Estimates, from a fitted model

For each compound: ML-estimated energy gap [electronvolts]; ML-estimated bulk modulus [GPa]; ML-estimated heat of formation [eV/atom]; ML-estimated elastic modulus E [GPa]; ML-estimated highest phonon frequency [cm-1]
I4/mcm BaLa<sub>2</sub>Zn<sub>0.75</sub>Cu<sub>0.25</sub>O<sub>5</sub> = 2.87 120 -3.13 138 662
Fm-3m Cs<sub>2</sub>Hf<sub>0.98</sub>Te<sub>0.02</sub>Br<sub>6</sub> = 3.95 12 -1.95 17.6 216
Pm-3 Ba<sub>9</sub>Y<sub>2</sub>O<sub>12</sub> = 4.11 80 -3.08 101 419
Zn2P3I = 1.84 53 -0.40 77 409
Sr1.98Ca0.02CdP2 = 1.69 50 -1.01 72 275
C<sub>0.99</sub>N<sub>0.01</sub> = 4.60 380 -0.02 934 1406
Pbca Ru2O7 = 2.01 13 -0.65 24.0 973
Li<sub>0.92</sub>Sc<sub>0.08</sub>C<sub>3</sub> = 2.19 55 0.04 85 2040
Zn<sub>0.73</sub>S<sub>0.7</sub>Ga<sub>0.27</sub>P<sub>0.3</sub> = 2.74 76 -0.87 101 385
Al<sub>2</sub>Ag<sub>2</sub>Bi<sub>2</sub>Cl<sub>8</sub>O<sub>3</sub> = 2.93 24 -1.49 25.8 770
Cd<sub>12</sub>Ti<sub>17</sub>(B<sub>4</sub>O<sub>29</sub>)<sub>2</sub> = 3.46 150 -2.67 150 1182
thallium tin triiodide = 1.93 17 -0.58 20.4 114
Co<sub>0.97</sub>Nb<sub>0.03</sub>O = 2.86 170 -1.33 171 405
Ba<sub>3</sub>Ca<sub>3</sub>Ce<sub>6</sub>Sc<sub>2</sub>O<sub>18</sub> = 3.41 120 -3.63 159 655
Cs<sub>3</sub>ZrNi<sub>3</sub>NCl<sub>10</sub> = 2.70 24 -1.61 30.0 541
YV<sub>0.95</sub>Ta<sub>0.05</sub>Se<sub>2</sub>O<sub>8</sub> = 2.69 61 -2.01 98 927
Zn<sub>3</sub>O<sub>2</sub> = 1.97 110 -1.27 109 549
Ca<sub>3</sub>Ge<sub>0.08</sub>Si<sub>0.92</sub>O = 0.83 67 -1.65 105 407
Cs2NaVI6 = 1.71 13 -1.30 15.5 206
SrZrBi<sub>4</sub>As<sub>4</sub>Se<sub>3</sub> = 0.35 46 -0.59 63 229
Ti<sub>0.6</sub>Mn<sub>0.4</sub>O<sub>2</sub> = 1.84 180 -2.70 251 768
HVSrO<sub>4</sub> = 3.39 59 -2.52 76 1870
BaGaSbO = 0.91 53 -1.63 67 549
Zn1.5Mg1.5Sb2 = 0.47 45 -0.33 48.8 226